Surrogate-model predictions for materials that may not exist (not calculations).

formula; method; remark; result
amorphous Sc18.6Si17.9O63.6; ML-DFT-r2SCAN; a learned potential made the glass; energy of formation per atom -3.27 eV/atom
Ca2In on ZnO(0001); ML-r²SCAN with HSE06 band edges; this method failed a lab check; electron injection barrier -0.19 eV